Estimated by a model fitted to DFT

We ran ML-predicted r²SCAN+rVV10 on an ErMg (110) (Pm3̄m)/Ni₂Ge (100) (Pnma) stack and found that its work of separation is 3.19 J m⁻².

We ran ML-predicted r²SCAN+rVV10 on Ga(010) on Ta-ended TaN(0001) (tungsten carbide structure) (remark: this method has passed no lab check, and failed one on pairs that react) and found that its work of separation is 4.02 J m⁻².

We ran ML-predicted r²SCAN+rVV10 on an YPt₂ (110) (Fd3̄m)/NiGe (101) (Pnma) stack and found that its work of separation is 3.19 J m⁻².

We ran ML-predicted r²SCAN+rVV10 on an YSi (111) (Cmcm)/InSb (110) (F4̄3m) stack (remark: this method failed a lab check: work of separation) and found that its work of separation is 1.09 J m⁻².

We ran ML-predicted r²SCAN+rVV10 on a CoSi₂ (111) (Fm3̄m)/ScPtSb (110) (F4̄3m) stack (remark: this method failed a lab check: work of separation) and found that its work of separation is 2.12 J m⁻².

When a RhSi (100) (P2₁3)/Zr₉S₂ (001) (I4₁/amd) stack is calculated with ML-predicted r²SCAN+rVV10, the work of separation is 4.06 J m⁻².

When Pnma ZrPtGe(001) on I4/mmm MoSi2(110) is calculated with ML-predicted r²SCAN+rVV10, the work of separation is 3.52 J m⁻².

We ran ML-predicted r²SCAN+rVV10 on R32 Ni3Se2(01-12) on Cmc21 K2S3(100) (remark: this method failed a lab check: work of separation) and found that its work of separation is 1.03 J m⁻².

When a Ti₂GaN (0001) (P6₃/mmc)/LaRh₂ (100) (Fd3̄m) stack is calculated with ML-predicted r²SCAN+rVV10, the work of separation is 4.06 J m⁻².

When a NbTe₂ (201̄) (C2/m)/LaMg₂ (111) (Fd3̄m) stack is calculated with ML-predicted r²SCAN+rVV10, the work of separation is 1.65 J m⁻².

We ran ML-predicted r²SCAN+rVV10 on a LaMg₃ (110) (Fm3̄m)/CaCl₂ (010) (Pnnm) stack (remark: this method failed a lab check: work of separation) and found that its work of separation is 0.42 J m⁻².

We ran ML-predicted r²SCAN+rVV10 on a TaSb₂ (201̄) (C2/m)/ZnPtF₆ (011̄2) (R3̄) stack (remark: this method failed a lab check: work of separation) and found that its work of separation is 0.69 J m⁻².

When a Nb₃Au (110) (Pm3̄n)/Cu₂SiS₃ (010) (Cc) stack is calculated with ML-predicted r²SCAN+rVV10 (remark: this method failed a lab check: work of separation), the work of separation is 2.92 J m⁻².

We ran ML-predicted r²SCAN+rVV10 on a SnF₄ (001) (I4/mmm)/OsAs₂ (101) (Pnnm) stack and found that its work of separation is 0.63 J m⁻².

We ran ML-predicted r²SCAN+rVV10 on a PrH₂ (111) (Fm3̄m)/Sm₂O₂Te (101) (I4/mmm) stack (remark: this method failed a lab check: work of separation) and found that its work of separation is 1.18 J m⁻².

We ran ML-predicted r²SCAN+rVV10 on Pnma NiGe(101) on P63mc PbI2(0001) [4H polytype] (remark: this method failed a lab check: work of separation) and found that its work of separation is 0.64 J m⁻².

We ran ML-predicted r²SCAN+rVV10 on a Ca₂Ta₂O₇ (100) (Fd3̄m)/CaTe (100) (Fm3̄m) stack and found that its work of separation is 0.82 J m⁻².

When P63/mmc NiSb(10-10) on Cmcm SrSn(001) is calculated with ML-predicted r²SCAN+rVV10, the work of separation is 1.29 J m⁻².

When K (110) on top of TiB (101) is calculated with ML-predicted r²SCAN+rVV10 (remark: this method has passed no lab check, and failed one on pairs that react), the work of separation is 1.15 J m⁻².

When a KDyS₂ (0001) (R3̄m)/Si (111) (Fd3̄m) stack is calculated with ML-predicted r²SCAN+rVV10, the work of separation is 0.45 J m⁻².

We ran ML-predicted r²SCAN+rVV10 on a V (111) (Im3̄m)/NbIr₃ (111) (Pm3̄m) stack and found that its work of separation is 5.2 J m⁻².

When a TiTc (110) (Pm3̄m)/BaZnOS (010) (Cmcm) stack is calculated with ML-predicted r²SCAN+rVV10 (remark: this method failed a lab check: work of separation), the work of separation is 1.4 J m⁻².

We ran ML-predicted r²SCAN+rVV10 on a CdSnP₂ (100) (I4̄2d)/SnF₄ (001) (I4/mmm) stack and found that its work of separation is 0.38 J m⁻².

When P-3m1 PdTe2(0001) on Fd-3m Fe3O4(111) is calculated with ML-predicted r²SCAN+rVV10, the work of separation is 1.68 J m⁻².